{"compound": "GdHICl", "space_group": "P-1", "method": "ML-r2SCAN+rVV10", "separation of the two highest valence bands in the VBM spin channel [eV]": 0.133}
{"compound": "Cd3VBr8", "space_group": "R-3m", "method": "ML-r2SCAN+U+rVV10", "separation of the two highest valence bands in the VBM spin channel [eV]": 0.006}
{"compound": "Pd2RuRhF10", "space_group": "C2", "method": "ML-DFT (r2SCAN)", "separation of the two highest valence bands in the VBM spin channel [eV]": 0.096}
{"compound": "C2H6CuO6", "space_group": "P21/c", "method": "ML-r2SCAN+U+rVV10", "separation of the two highest valence bands in the VBM spin channel [eV]": 0.003}
{"compound": "BaCoO2", "space_group": "I-42d", "method": "ML-r2SCAN+U", "separation of the two highest valence bands in the VBM spin channel [eV]": 0.037}
{"compound": "Ag2MnTeO6", "space_group": "R3", "method": "ML-r2SCAN+U", "separation of the two highest valence bands in the VBM spin channel [eV]": 0.011}
{"compound": "Cs3V3W2O12", "space_group": "P2", "method": "ML-r2SCAN+U", "separation of the two highest valence bands in the VBM spin channel [eV]": 0.017}
{"compound": "C15H16INORu", "space_group": "P-1", "method": "ML-r2SCAN+rVV10", "separation of the two highest valence bands in the VBM spin channel [eV]": 0.021}
{"compound": "SrMnV2O8", "space_group": "C2/m", "method": "ML-r2SCAN+U", "separation of the two highest valence bands in the VBM spin channel [eV]": 0.120}
{"compound": "K3BaNi2F9", "space_group": "P-3m1", "method": "ML-r2SCAN+U", "separation of the two highest valence bands in the VBM spin channel [eV]": 0.000}
{"compound": "Ta2MnCr3In2F20", "space_group": "P-1", "method": "ML-r2SCAN+U+rVV10", "separation of the two highest valence bands in the VBM spin channel [eV]": 0.244}
{"compound": "AlCrNbO6", "space_group": "P4_2nm", "method": "ML-r2SCAN+U", "separation of the two highest valence bands in the VBM spin channel [eV]": 0.010}